Provenance: each value below was estimated by a machine-learned model emulating the named method, and none was calculated or measured. Some random noise has been added.

The short answer is that the ML-HSE06 defect binding energy (pair and separate parts all uncharged, positive means bound) for the nearest-neighbour pair of the B-on-Ti substitution and an extra Ta atom between lattice sites in anatase TiO2 is about 4.7 eV.
Method: ML-HSE06; property: neutral complex binding energy; structure: a complex of the P-on-Cu substitution and As substituting for Cu at nearest-neighbour separation in Cu2O (Pn-3m); value: about 1.89 eV.
Note on a single Si atom replacing O and a single Zn interstitial in adjacent positions in the GeO2 (P3121) lattice: pair stabilization energy (energy saved by combining two neutral defects into a neutral complex) with ML-HSE06 is about 1.98 eV.
We report the ML-HSE06 defect binding energy (pair and separate parts all uncharged, positive means bound) for a single Pd interstitial directly beside a single Sc atom replacing Zn in ZnO as 0.9 eV.
For the pairwise binding energy of the V_Zn defect with Cu at a site normally held by Zn as its nearest neighbour in ZnS (F-43m) (remark: all defects neutral), ML-HSE06 yields 0.19 eV.
ML-HSE06 | an empty Be lattice site as a nearest neighbour of Cl substituting for O in BeO (P63mc) | binding energy (cost of moving the two defects far apart, all species neutral) | 7.8 eV
Modelling Sc on the Si sublattice and the W interstitial side by side in zircon, ZrSiO4 with ML-HSE06, one finds that the pair stabilization energy (energy saved by combining two neutral defects into a neutral complex) is 5.8 eV.
For the defect-pair binding energy for the Te_O substitutional defect as a nearest neighbour of Br at a site normally held by O in α-Al2O3 (remark: all defects neutral), the ML-HSE06 value is 0.37 eV.
The ML-HSE06 number for the pair dissociation energy (energy needed to split the neutral pair into isolated neutral defects) of Re substituting for Ti paired with N occupying one O site at nearest-neighbour distance in SrTiO3 (I4/mcm) is 1.9 eV.
The ML-HSE06 data give the defect-pair binding energy for O at an interstitial site immediately neighbouring an empty Ge lattice site in GeO2 (P42/mnm) (remark: all defects neutral) as about 4.03 eV.
Within the ML-HSE06 approximation, the defect binding energy (pair and separate parts all uncharged, positive means bound) for a single vanadium interstitial next to a single F atom replacing O in SnO2 (P42/mnm) takes the value -0.3 eV.
The ML-HSE06 number for the pair stabilization energy (energy saved by combining two neutral defects into a neutral complex) of the nearest-neighbour configuration of Sb occupying one N site and Br occupying one N site in cubic BN is -0.22 eV.
Evaluating the pair binding strength (energy by which the neutral pair lies below its separate neutral constituents) for one F atom in an interstitial position directly beside As on the Zr sublattice in ZrSiO4 (I41/amd) with ML-HSE06 gives 4.27 eV.
For cuprite Cu2O with the Zr interstitial sitting right next to the Sc-on-Cu substitution, the neutral binding energy (referenced to the two isolated neutral defects, positive if pairing is favoured) at the ML-HSE06 level of theory is 2.00 eV.
For the neutral-pair binding energy for a pair of adjacent defects in bixbyite Y2O3 comprising H occupying one O site and Sb substituting for O, the ML-HSE06 value is 1.29 eV.
What does ML-HSE06 give for the neutral complex binding energy of the 1NN complex of the O vacancy with the As_O substitutional defect in tetragonal SrTiO3? 3.3 eV.
The ML-HSE06 result for the pair binding energy (energy of the isolated neutral defects minus that of the neutral pair) of an extra Pd atom between lattice sites as a nearest neighbour of the Co-on-Si substitution in SiC (P63mc) is 4.4 eV.
